Machine-learning estimates, not calculations

According to ML-HSE06, a pair made of Li replacing Hf and In replacing Hf in monoclinic HfO2 (P2_1/c) has an E_b ((In(Hf)-Li(Hf))[0] from In(Hf)[-1] + Li(Hf)[+1], isolated defects minus complex) of 0.86 eV.
At the ML-estimated HSE06 level, Cl on O's site next to In on Zr's site in monoclinic ZrO2 (P21/c) shows an E_b ((Cl(O)-In(Zr))[+2] from Cl(O)[+3] + In(Zr)[-1], isolated defects minus complex) of 1.27 eV.